Machine-learning estimates, not calculations

Task: estimate the ML-r²SCAN+rVV10 result for P6₃/mcm Nb₅N₆(101̄0) grown on Pnma HfSi(210).
Answer: work of separation 3.31 J/m²

Q: What does ML-r²SCAN+rVV10 give for R-3m B6As(0001) on R-3 CrBr3(0001)?
A: The work of separation is 0.29 J/m².